{"compound": "monoclinic CuP2O6 (copper metaphosphate)", "space_group": "C2/m", "method": "ML-r2SCAN", "log-log slope of magnetic moment versus volume": -0.03}
{"compound": "tetragonal NbRbCs2Te4", "space_group": "I-42m", "system": "at 300 K", "method": "ML-r2SCAN+rVV10", "percentage contribution of four-phonon processes to the scattering of heat-carrying phonons": 22.7}
{"compound": "orthorhombic Al7Co2Fe5", "space_group": "Cmmm", "method": "ML-r2SCAN", "density of states at the Fermi level [per eV per atom]": 0.329}
{"compound": "monoclinic CaSiF6·2H2O", "space_group": "P21/c", "method": "ML-HSE06", "estimated direct band gap with SOC [eV]": 8.91}
{"compound": "monoclinic SnZn3Y", "space_group": "Cm", "method": "ML-r2SCAN", "mean atomic volume [Å³ per atom]": 19.7}
{"compound": "monoclinic ZnGe2PS5O", "space_group": "Pm", "method": "ML-r2SCAN+rVV10", "estimated ∂Eg/∂(ln V) [eV]": 0.98}
{"compound": "monoclinic VGaSi2O6", "space_group": "C2/c", "method": "ML-r2SCAN+U", "shear sound velocity [km s⁻¹]": 3.94}
{"compound": "orthorhombic HfZr19Al6B4Pd3", "space_group": "Pbam", "method": "ML-r2SCAN", "Fermi-level density of states g(EF) in the presence of SOC [per eV per atom]": 0.75}
{"compound": "rhombohedral YZr2Sb2IrS2", "space_group": "R3m", "method": "ML-r2SCAN", "optical dielectric constant (real part, 633 nm)": 10.2}
{"compound": "tetragonal Al3Ag5Y2", "space_group": "P-4m2", "method": "ML-r2SCAN", "energy width ΔE of the hyperbolic window [eV]": 0.000}
{"compound": "Ir(111)/KCl(110) (rock salt type) interface", "method": "ML-r2SCAN+rVV10", "interfacial distance [angstrom]": 2.64}
{"compound": "LiY4Mg3", "space_group": "R-3m", "method": "ML-r2SCAN", "mean atomic volume [Å³ per atom]": 27.1}
{"compound": "Re(0001)/Sr-terminated SrVO3(001) (cubic perovskite type) interface", "method": "ML-r2SCAN+rVV10", "remark": "this method failed a lab check", "contact angle (CA) [degrees]": 128}
{"compound": "film of F-43m AlP(100) on P-3m1 Ag2BaS2(0001)", "method": "ML-r2SCAN+rVV10", "interface dipole barrier [eV]": 1.16}
{"compound": "monoclinic Ba3I2BrN", "space_group": "C2", "method": "ML-r2SCAN+rVV10", "density [g cm⁻³]": 4.91}
{"compound": "triclinic CoV3P6O20", "space_group": "P-1", "method": "ML-r2SCAN+U shifted to the HSE06 gap", "estimated E_onset − Eg [eV]": 0.034}